hexagonal Dy2O3, substitutional iron impurity at the dysprosium site by ML-HSE06 (remark: further charges may be stable; 4f levels left out) => trap level Et − Ev (0/-) 2.55 eV
Ag10Si4O13 [P-1], Mn_O by ML-r2SCAN with HSE06 band edges (remark: further charges may be stable) => trap level Et − Ev (0/-) 1.64 eV
Cu3GaAl2Se6 [C2], Th_Al by ML-r2SCAN with HSE06 band edges (remark: further charges may be stable) => trap level Et − Ev (0/-) 1.81 eV
Cu2CoSnSe4 [I-4], Cu on Co's site by ML-DD-RSH-CAM (remark: further charges may be stable) => trap level Et − Ev (0/-) 0.80 eV
Ba3(BO3)P [P63/mmc], Cs on Ba's site by ML-HSE06 (remark: further charges may be stable) => trap level Et − Ev (0/-) 0.14 eV
MgPo2O5 [Pbcn], Mg vacancy by ML-HSE06 (remark: further charges may be stable) => trap level Et − Ev (0/-) 0.22 eV
Sr2Si5N8 [Pmn21], N_Si by ML-HSE06 (remark: further charges may be stable) => trap level Et − Ev (0/-) 2.71 eV
WSeS4 [Amm2], Se_i by ML-r2SCAN+rVV10 with HSE06 band edges (remark: further charges may be stable) => trap level Et − Ev (0/-) 1.16 eV
Ga5P3Se3 [Pmm2], Al_P by ML-r2SCAN with HSE06 band edges (remark: further charges may be stable) => trap level Et − Ev (0/-) 0.44 eV
BaZn(BO3)F [P-6], Cl_O by ML-r2SCAN with HSE06 band edges (remark: further charges may be stable) => trap level Et − Ev (0/-) 4.83 eV
Si3N4 [P63/m], B on Si's site by ML-r2SCAN (remark: further charges may be stable) => trap level Et − Ev (0/-) 0.82 eV
Mg3Ti3Zn3Ag2Se9O4 [C2], Ru_Se by ML-r2SCAN with HSE06 band edges (remark: further charges may be stable) => trap level Et − Ev (0/-) 0.92 eV
La2Si3O9 [P63/m], V on La's site by ML-HSE06 (remark: further charges may be stable) => trap level Et − Ev (0/-) 3.89 eV
ZnZrO3 [P21], Zr vacancy by ML-r2SCAN with HSE06 band edges (remark: further charges may be stable) => trap level Et − Ev (0/-) 1.39 eV
Ba2AlGeSb [P21/m], Ge_Sb by ML-DD-RSH-CAM (remark: further charges may be stable) => trap level Et − Ev (0/-) 0.27 eV
Sr2RhTaO6 [I4/m], V on Rh's site by ML-HSE06 (remark: further charges may be stable) => trap level Et − Ev (0/-) 2.64 eV
CaSc2TiO6 [R3], H_i by ML-r2SCAN with HSE06 band edges (remark: further charges may be stable) => trap level Et − Ev (0/-) 4.44 eV
CaZnS2 [Cmc21], N_S by ML-DD-RSH-CAM (remark: further charges may be stable) => trap level Et − Ev (0/-) 1.19 eV
AsH4CsF2 [Pnma], O on F's site by ML-r2SCAN with HSE06 band edges (remark: further charges may be stable) => trap level Et − Ev (0/-) 2.44 eV
Cu2HgSiTe2S2 [C2], N_Te by ML-DD-RSH-CAM (remark: further charges may be stable) => trap level Et − Ev (0/-) 0.16 eV
CaGaF5 [C2/c], Li_Ca by ML-r2SCAN with HSE06 band edges (remark: further charges may be stable) => trap level Et − Ev (0/-) 2.80 eV
Cu2InGaS4 [I-4], Ca_In by ML-r2SCAN with HSE06 band edges (remark: further charges may be stable) => trap level Et − Ev (0/-) 0.13 eV
silicon [Fd-3m], N_Si by ML-r2SCAN (remark: further charges may be stable) => trap level Et − Ev (0/-) 0.85 eV
SrZnAsF [P4/nmm], Se on Sr's site by ML-DD-RSH-CAM (remark: further charges may be stable) => trap level Et − Ev (0/-) 1.19 eV